Machine-learning estimates for real and hypothetical materials.

ML-r²SCAN+rVV10 run on Fm-3m TaN(100) on Pm-3m KMg(100) (remark: this method failed a lab check) finished: work of interfacial separation = 0.98 J/m2
ML-r²SCAN+rVV10 run on Mo3Al2C(100)/RbLuSe2(0001) interface (remark: this method failed a lab check) finished: work of interfacial separation = 0.44 J/m2
ML-r²SCAN+rVV10 run on Tl2PtCl6(100)/As2Te3(001) interface (remark: this method failed a lab check) finished: work of interfacial separation = 0.21 J/m2
ML-r²SCAN+rVV10 run on R-3m Bi(01-12) on P42/mnm MgF2(110) (remark: this method failed a lab check) finished: work of interfacial separation = 0.29 J/m2
ML-r²SCAN+rVV10 run on Co2MnSi(110)/MgIn2S4(100) interface (remark: this method failed a lab check) finished: work of interfacial separation = 1.61 J/m2
ML-r²SCAN+rVV10 run on HgF2(100)/CaMoO4(001) interface (remark: this method failed a lab check) finished: work of interfacial separation = 1.20 J/m2
ML-r²SCAN+rVV10 run on La2Zr2O7(110)/TaO2(100) interface (remark: this method failed a lab check) finished: work of interfacial separation = 1.17 J/m2
ML-r²SCAN+rVV10 run on P4/nmm WO3(001) on Cmcm BaZnOS(011), fit 2 (remark: this method failed a lab check) finished: work of interfacial separation = 0.66 J/m2
ML-r²SCAN+rVV10 run on SrCN2(01-12)/AlSb(110) interface (remark: this method failed a lab check) finished: work of interfacial separation = 0.78 J/m2
ML-r²SCAN+rVV10 run on SrHBr(001)/Cu(110) interface (remark: this method failed a lab check) finished: work of interfacial separation = 0.65 J/m2
ML-r²SCAN+rVV10 run on Ba2MgWO6(110)/Cu(111) interface, lattice match 4 (remark: this method failed a lab check) finished: work of interfacial separation = 1.18 J/m2
ML-r²SCAN+rVV10 run on MgAg(110)/Al5C3N(0001) interface (remark: this method failed a lab check) finished: work of interfacial separation = 0.78 J/m2
ML-r²SCAN+rVV10 run on HfN(100)/AlP(110) interface (remark: this method failed a lab check) finished: work of interfacial separation = 1.56 J/m2
ML-r²SCAN+rVV10 run on PbF2(111)/LaSn3(111) interface (remark: this method failed a lab check) finished: work of interfacial separation = 0.85 J/m2
ML-r²SCAN+rVV10 run on Ag(111)/ZrIr3(111) interface (remark: this method failed a lab check) finished: work of interfacial separation = 3.11 J/m2
ML-r²SCAN+rVV10 run on Re(0001)/InP(100) interface (remark: this method failed a lab check) finished: work of interfacial separation = 3.16 J/m2
ML-r²SCAN+rVV10 run on Ti3Al(10-10)/Rb2CaH4(001) interface (remark: this method failed a lab check) finished: work of interfacial separation = 0.99 J/m2
ML-r²SCAN+rVV10 run on Pt(111)/Sr3SiO(010) interface (remark: this method failed a lab check) finished: work of interfacial separation = 2.39 J/m2
ML-r²SCAN+rVV10 run on HfSiS(001)/BAs(110) interface (remark: this method failed a lab check) finished: work of interfacial separation = 0.31 J/m2
ML-r²SCAN+rVV10 run on Fm-3m NaBr(110) on R-3c AlF3(0001) (remark: this method failed a lab check) finished: work of interfacial separation = 0.76 J/m2
ML-r²SCAN+rVV10 run on Xe(111)/La2Hf2O7(110) interface (remark: this method failed a lab check) finished: work of interfacial separation = 0.15 J/m2
ML-r²SCAN+rVV10 run on P21/c Ca3WO6(001) on P3221 SiO2(10-10) (remark: this method failed a lab check) finished: work of interfacial separation = 3.08 J/m2
ML-r²SCAN+rVV10 run on Pmmn RuB2(110) on P63/mmc WS2(0001) (remark: this method failed a lab check) finished: work of interfacial separation = 0.45 J/m2
ML-r²SCAN+rVV10 run on Fm-3m RbF(100) on R-3m KPrO2(10-14) (remark: this method failed a lab check) finished: work of interfacial separation = 0.47 J/m2
ML-r²SCAN+rVV10 run on I-43d Y2C3(110) on Fm-3m Fe2MnIn(110) (remark: this method failed a lab check) finished: work of interfacial separation = 2.52 J/m2
ML-r²SCAN+rVV10 run on Pnma YF3(101) on P63/mmc PdTe(10-10) (remark: this method failed a lab check) finished: work of interfacial separation = 0.37 J/m2
ML-r²SCAN+rVV10 run on cubic C(100)/rhombohedral Al2O3(11-23) interface (remark: this method failed a lab check) finished: work of interfacial separation = 1.86 J/m2
ML-r²SCAN+rVV10 run on hexagonal GaN(11-20)/TbVO4(110) interface (remark: this method failed a lab check) finished: work of interfacial separation = 1.14 J/m2
ML-r²SCAN+rVV10 run on SrTl(111)/hexagonal MgS(10-10) interface (remark: this method failed a lab check) finished: work of interfacial separation = 0.79 J/m2
ML-r²SCAN+rVV10 run on HoTe(100)/Bi2Se3O10(11-1) interface (remark: this method failed a lab check) finished: work of interfacial separation = 1.71 J/m2
ML-r²SCAN+rVV10 run on SrZnF4(001)/CoAl2O4(110) interface, lattice match 2 (remark: this method failed a lab check) finished: work of interfacial separation = 1.81 J/m2
ML-r²SCAN+rVV10 run on K2Te(110)/MgTe2O5(110) interface (remark: this method failed a lab check) finished: work of interfacial separation = 0.68 J/m2